Estimates for ideal, clean interfaces

## PtCoO2(11-20) on top of MgAg(100)
estimated r2SCAN+rVV10 results
ideal work of separation (W_sep): 2.98 J/m²

## P4/mbm Mo3B2(201) on P4/mmm CoPt(001)
estimated r2SCAN+rVV10 results
ideal work of separation (W_sep): 4.84 J/m²